ML estimates for possibly hypothetical materials (not first-principles results)

Calculations on tetragonal Ti$_{2}$Pd$_{5}$Cu (I4/mmm) with ML-r2SCAN yield an ω$_{p}$ of 3.0 eV.

Calculations on the tetragonal CsMnBi(001) surface (P4/nmm) (from the bulk band edges) with ML-r²SCAN+rVV10 yield an ionization energy of 1.7 eV.

With ML-r²SCAN+rVV10 with HSE06 band edges, we obtain for ZrSe$_{2}$(0001) with a TiIr$_{3}$(100) overlayer (remark: this method failed a lab check) an n-type barrier height of 0.1 eV.

Calculations on a B vacancy defect (v$_{\mathrm{B}}$) in rhombohedral Ca$_{6}$SrGe(BO$_{3}$)$_{6}$ (R-3) with ML-r²SCAN with HSE06 band edges (remark: further charges may be stable) yield an ε(0/−1) − E$_{v}$ of 2.5 eV.

With ML-r²SCAN+rVV10, we obtain for the TeO$_{2}$(110)/LaAsTe(101) interface (remark: this method failed a lab check) a work per unit area to separate the interface into two free surfaces of 1.0 J m-2.

With ML-HSE06, we obtain for orthorhombic Na$_{2}$BiF$_{5}$ (Cmcm) a predicted band gap of 6.1 eV.

Calculations on amorphous silicon titanium calcium oxide (Si$_{0.58}$Ti$_{0.25}$Ca$_{0.17}$O$_{1.83}$) with ML-r²SCAN+rVV10 (remark: a learned potential made the glass) yield a density ρ of 2.8 g/cc.

Calculations on the GaP(111)B/Nb$_{2}$GaC(0001) interface, fit 2 with ML-r²SCAN+rVV10 (remark: this method failed a lab check) yield a work per unit area to separate the interface into two free surfaces of 3.8 J m-2.

With ML-r²SCAN with HSE06 band edges, we obtain for a Hf dopant on a Ba site (Hf$_{\mathrm{Ba}}$) in hexagonal perovskite Ba$_{5}$Ta$_{4}$O$_{15}$ (remark: further charges may be stable) an ε(0/−1) − E$_{v}$ of 4.6 eV.

Calculations on SrY2V4O6 (I41/a) with ML-r2SCAN yield a B$_{0}$ of 141 GPa.

With ML-r²SCAN+rVV10 with HSE06 band edges, we obtain for hexagonal CdS(10-10) grown on SiSe$_{2}$(010) a VBO (CdS relative to SiSe$_{2}$) of 0.1 eV.

With ML-r²SCAN+rVV10, we obtain for a-Si$_{30.2}$Al$_{8}$O$_{40.1}$N$_{21.6}$ (remark: a learned potential made the glass) a density ρ of 2.7 g/cc.

With ML-r²SCAN+rVV10 with HSE06 band edges, we obtain for LaAsTe(100) grown on SnO$_{2}$(100) a VBO (LaAsTe relative to SnO$_{2}$) of 3.6 eV.

With ML-r²SCAN with HSE06 band edges, we obtain for the interface between ErAu$_{2}$ and F-terminated diamond(111) (remark: this method failed a lab check; 4f levels left out) an n-type barrier height of 0.4 eV.

Calculations on the cubic Ti$_{2}$Al$_{2}$Cu$_{5}$P$_{5}$(110) surface (Ia-3) with ML-r2SCAN yield a workfunction of 4.6 eV.

Calculations on the cubic MnFe$_{64}$Si$_{63}$(110) surface (Pm-3m) with an ML model of the study of adsorption in HSE06 (starting from r²SCAN's structures) yield an adsorption energy E$_{ads}$ of O at the HSE06 level of -0.5 eV.

With ML-r²SCAN+rVV10, we obtain for BiSb2PdAu (Pa-3) a predicted band gap of 0.0 eV.

Calculations on the interface of Cd$_{0.9375}$Zn$_{0.0625}$Se with GaSb, pseudomorphic on GaSb(110) with ML-HSE06+SOC (remark: this method failed a lab check) yield a CBO (GaSb relative to Zn$_{0.0625}$Cd$_{0.9375}$Se) of 0.7 eV.

Calculations on the triclinic Li$_{3}$PrSeS$_{2}$(01-1) surface (P-1) with ML-r2SCAN yield a γ$_{surf}$ of 0.4 J m-2.

Calculations on a-Si-N-H-Ta (26 at.% N, 17 at.% H and 9 at.% Ta, balance Si, density 2.278 g/cm³) with ML-r²SCAN+rVV10 (remark: a learned potential made the glass) yield a Young's modulus of 121 GPa.

Calculations on monoclinic Sc$_{3}$Al$_{2}$Si$_{4}$Sn$_{9}$Bi$_{17}$ (P2$_{1}$/m) with ML-r²SCAN+rVV10 yield a rigidity modulus of 21 GPa.

Calculations on amorphous magnesium aluminum tungsten scandium oxide (Mg$_{0.47}$Al$_{0.25}$W$_{0.15}$Sc$_{0.13}$O$_{1.49}$) with ML-r²SCAN+rVV10 (remark: a learned potential made the glass) yield a density ρ of 4.2 g/cc.

Calculations on monoclinic Pd$_{21}$W$_{11}$Se$_{2}$Te$_{42}$ (C2) with ML-r2SCAN yield a rigidity modulus of 16 GPa.

Calculations on hexagonal MgRh$_{6}$Si$_{4}$ (P-6m2) with ML-r2SCAN yield a predicted band gap of 0.0 eV.

With ML-r2SCAN, we obtain for monoclinic SrZn$_{3}$O$_{4}$ (Cm) a Tr(κ$_{L}$)/3 of the isotopically pure material at 300 K (BTE, r2SCAN functional) of 5 W/(m K).

Calculations on the interface of SrSn$_{0.5}$Zr$_{0.5}$O$_{3}$ with Y$_{0.5}$La$_{0.5}$LuO$_{3}$, pseudomorphic on Ba$_{0.5}$Pb$_{0.5}$Sn$_{0.5}$Ti$_{0.5}$O$_{3}$(001) with an ML model of a dielectric-dependent hybrid+SOC (remark: this method failed a lab check) yield a CBO (La$_{0.5}$Y$_{0.5}$LuO$_{3}$ relative to SrZr$_{0.5}$Sn$_{0.5}$O$_{3}$) of 0.9 eV.

With ML-r2SCAN, we obtain for the interface between ZrGe$_{2}$ and GaSb(100) an energy per unit interface area of 0.5 J m-2.

With ML-r²SCAN+rVV10, we obtain for orthorhombic ordered ErSeBr$_{0.5}$Cl$_{0.5}$ (Pmm2) an effective mass of electrons of 0.7 mₑ.

Calculations on the trigonal CuZnP(10-11) surface (P3m1) with ML-BEEF-vdW, on RPBE's structures yield a S adsorption energy (BEEF-vdW) of -0.4 eV.

Calculations on hexagonal MgZr$_{3}$Rh$_{3}$P$_{4}$ (P-6m2) with ML-r2SCAN yield a rigidity modulus of 69 GPa.

Calculations on rhombohedral Ca$_{3}$Co$_{4}$Cu$_{9}$Bi$_{4}$O$_{24}$ (R-3c) with ML-r2SCAN yield a rigidity modulus of 47 GPa.

With ML-r²SCAN+rVV10, we obtain for the Re(10-10)/1L InSe contact an ideal work of separation (unrelaxed) of 4.0 J m-2.